# Approximate values from a learned model for real and hypothetical materials (not calculations)

We ran ML-HSE06 hybrid DFT on Tl2MoO4 [P-3m1] and found that its predicted band gap is 4.03 eV.